Q: What does ML-DFT-r2SCAN give for a-Ga23Ge6Se4Te67 (remark: a learned potential made the glass)?
A: The total dielectric constant (electronic + ionic) is 22.9.

Q: What does ML-DFT-r2SCAN give for a-Mg0.69Si0.18Ti0.08Hf0.05O1.31 (remark: a learned potential made the glass)?
A: The total dielectric constant (electronic + ionic) is 10.6.